# ML estimates for materials that may not exist

compound & symmetry & system & theory & remark & result \\
\hline
B1 KF(100) deposited on t-HfO$_{2}$(001), lattice match 3 & - & - & ML-r2SCAN+rVV10 with HSE06 band edges & - & VBO (KF − HfO$_{2}$) -0.26 eV \\
Sc$_{8}$MnGa$_{2}$ & Immm, no. 71 & pair of Ga_Mn and Mn_Ga antisite defects, charge: 0 & ML-r2SCAN & - & antisite pair formation energy (nearby sites) 0.16 eV \\
Pd in Al at 750 K & - & - & ML-r2SCAN & - & free energy of solute segregation to grain boundaries -0.37 eV \\
Tl$_{4}$PbU$_{3}$O$_{12}$ & Im-3m, no. 229 & - & ML-r2SCANh & without LO-TO splitting & highest-frequency Γ mode without LO–TO splitting 739 cm^-1 \\
Si(SbH3)2F4·2NH3 & Cmce & - & ML-HSE06 & - & predicted electronic band gap 4.21 eV \\
YbCN$_{3}$H$_{3}$ & P6$_{3}$/m, no. 176 & - & ML-r2SCAN & without LO-TO splitting & highest-frequency Γ mode without LO–TO splitting 3456 cm^-1 \\
ZrSiTe–1L MoS$_{2}$ interface & - & - & ML-r2SCAN+rVV10 with HSE06 band edges & this method failed a lab check & n-SBH 0.81 eV \\
a-Ti$_{0.9}$Sn$_{0.1}$O$_{2}$ on top of 1L WSe$_{2}$ & - & - & ML-r2SCAN with hybrid band edges & a learned potential made the glass; this method failed a lab check & CBO (Ti$_{0.9}$Sn$_{0.1}$O$_{2}$ − WSe$_{2}$) -0.38 eV \\
Be2GeTiP4 & I-4 & - & ML-r2SCAN & - & modulus of rigidity (G) 54 GPa \\
La$_{2}$CoBiO$_{6}$ & R-3, no. 148 & - & ML-r2SCAN+U and HSE06 & - & total (electronic + ionic) dielectric constant 38.8 \\
amorphous Ge55Ta45 oxide & - & - & ML-HSE06 & a learned potential made the glass & predicted electronic gap counting tail states 4.84 eV \\
ScB3C5 & Pc & - & ML-GW (G0W0 from HSE06) & - & predicted electronic band gap 0.99 eV \\
KNaLaNbO$_{5}$ & P4/nmm, no. 129 & at a temperature of 300 K & ML-r2SCAN & - & lattice thermal conductivity κ$_{l}$ in the absence of isotopic disorder 2.55 W/(m K) \\
CaCo2ZnGe2 & P-3m1 & - & ML-r2SCAN & - & modulus of rigidity (G) 51 GPa \\
film of face-centered cubic Pt(100) on monoclinic LaTaO$_{4}$(100) & - & - & ML-r2SCAN+rVV10 with HSE06 band edges & this method failed a lab check & n-SBH 1.72 eV \\
amorphous As$_{24}$Sb$_{19}$Te$_{57}$ & - & - & ML-r2SCAN+D3 & a learned potential made the glass & formation energy 0.07 eV atom⁻¹ \\
C$_{14}$H$_{15}$AlBCl$_{4}$FO$_{2}$ & P-1, no. 2 & - & ML-r2SCAN+rVV10 & - & predicted electronic band gap 3.34 eV \\
GaSiAsSe & C2/m, no. 12 & pair of Ga_Se and Se_Ga antisite defects, charge: 0 & ML-r2SCAN+rVV10 & - & antisite pair formation energy (nearby sites) 2.72 eV \\
vanadium & Fm-3m, no. 225 & single barium impurity atom & ML-r2SCAN & - & E$_{sol}$ relative to the pure solute element 5.62 eV \\
PdCu$_{2}$ & I-4m2, no. 119 & - & ML-MS2 & - & predicted electronic band gap 0.00 eV \\
Ga$_{18}$Bi$_{5}$WSe$_{18}$ & P3, no. 143 & - & ML-r2SCAN+rVV10 & - & modulus of rigidity (G) 17.9 GPa \\
Ga$_{4}$SbAsP$_{2}$ & Pc, no. 7 & - & ML-HSE06 & - & predicted electronic band gap 1.53 eV \\
Ti2SN2 & C2/m & (001) surface & ML-r2SCAN & - & ionization potential 6.23 eV \\
Ni$_{3}$Sn$_{4}$ deposited on AlGaAs$_{2}$(001) & - & - & ML-r2SCAN with HSE06 band edges & this method failed a lab check & n-SBH 0.98 eV \\